formula  functional  remark  result
amorphous 54.3SrO·23.5Y₂O₃·22.2SiO₂  ML-r²SCAN  a learned potential made the glass  formation energy -3.3 eV/atom
interface of Ba₀.₅Pb₀.₅TiO₃ with NaSbO₃, pseudomorphic on NaSbO₃(001)  an ML model of a dielectric-dependent hybrid with spin–orbit coupling  this method failed a lab check  hole barrier from the first layer into the second 2.1 eV